# Values estimated by a neural network for known or invented materials

| Crystal | Symmetry | Method | Elastic constant C$_{44}$ [GPa] |
|---|---|---|---|
| RaZr2Ta4Al | I4/mmm | ML-r2SCAN meta-GGA | 29.1 |
| yttrium aluminum germanide Y$_3$AlGe | Pm$\bar{3}$m, cubic | ML-r2SCAN meta-GGA | 37.7 |
| V-Ta-Mn compound V$_3$TaMn$_8$ | P1, triclinic | ML-r2SCAN meta-GGA | 91.0 |
| Zr-Mg-Zn-Bi compound Zr$_2$MgZnBi$_4$ | I$\bar{4}$m2, tetragonal | ML-r²SCAN+rVV10 | 32.5 |
| Rb7CaAg21Se14S | P-6m2 | ML-r2SCAN meta-GGA | 13.1 |
| barium tin lanthanum sulfide Ba$_2$SnLaS$_4$ | P2/m, monoclinic | ML-r²SCAN+rVV10 | 33.7 |
| Ba-Pd-Ag-Al compound BaPdAgAl$_2$ | I$\bar{4}$m2, tetragonal | ML-r2SCAN meta-GGA | 23.2 |
| Sc-Ni-Cu compound Sc$_8$NiCu$_2$ | C2/m, monoclinic | ML-r2SCAN meta-GGA | 43.1 |
| BiV$_2$Gd$_3$P$_6$O$_{24}$ | P2$_1$/c, monoclinic | ML-r²SCAN+U | 55.6 |
| Pr6Ge6Sb2S9 | Pm | ML-r2SCAN meta-GGA | 44.9 |
| Ti2MnFeAs2Ga2 | C2/m | ML-r2SCAN meta-GGA | 68.9 |
| Rh$_6$Ru$_3$Ga$_{12}$Er$_2$Ca | R$\bar{3}$m, rhombohedral | ML-r2SCAN meta-GGA | 60.3 |
| Mg-Ag-Al compound Mg$_4$Ag$_3$Al | R$\bar{3}$m, rhombohedral | ML-r2SCAN meta-GGA | 25.1 |
| CuO$_{6}$Tc$_{2}$Te | P1, #1 | ML-r²SCAN+U | 33.8 |
| Ir$_{6}$Ru$_{6}$Tb | Cm, #8 | ML-r2SCAN meta-GGA | 152.6 |
| Mn2Pd6Se3S9 | P-4m2 | ML-r²SCAN+U | 16.4 |
| ZnZr$_4$Nd$_9$Te$_7$S$_2$ | P2/m, monoclinic | ML-r2SCAN meta-GGA | 47.6 |
| La-Ga-Al compound La$_6$Ga$_2$Al | C2/m, monoclinic | ML-r2SCAN meta-GGA | 26.6 |
| VCrCaBaO$_6$ | Pc, monoclinic | ML-r²SCAN+U | 95.9 |
| GeRuTe | Pmn21 | ML-r2SCAN meta-GGA | 81.4 |
| Nd-Rh-In compound Nd$_2$Rh$_2$In | P4/mbm, tetragonal | ML-r2SCAN meta-GGA | 36.6 |
| magnesium silicide Mg$_3$Si$_2$ | C2/c, monoclinic | ML-r2SCAN meta-GGA | 28.4 |
| La-Zr-Au-Ga compound La$_2$Zr$_3$Au$_2$Ga | Cm, monoclinic | ML-r2SCAN meta-GGA | 36.1 |
| Hf-Au-In compound Hf$_2$AuIn$_6$ | Cmmm, orthorhombic | ML-r2SCAN meta-GGA | 38.8 |
| calcium cobalt rhodium silicide CaCoRhSi$_2$ | I$\bar{4}$m2, tetragonal | ML-r2SCAN meta-GGA | 90.4 |
| Sc-Cu-In compound Sc$_8$CuIn$_3$ | P6$_3$mc, hexagonal | ML-r2SCAN meta-GGA | 40.1 |
| strontium cerium hafnium phosphide Sr$_3$Ce$_2$HfP$_6$ | C2/m, monoclinic | ML-r²SCAN+rVV10 | 57.0 |
| Y$_2$TeSe$_5$ | P2/c, monoclinic | ML-r²SCAN+rVV10 | 25.6 |
| Al$_4$Si$_3$O$_{12}$ | P2$_1$2$_1$2, orthorhombic | ML-r²SCAN+U and HSE06 | 92.9 |
| strontium gold germanide Sr$_4$AuGe$_3$ | Pmm2, orthorhombic | ML-r2SCAN meta-GGA | 22.9 |
| Ti8Li2N3 | C2/m | ML-r2SCAN meta-GGA | 70.9 |
| Cu$_5$O$_4$F | Cmmm, orthorhombic | ML-r2SCAN meta-GGA | 0.8 |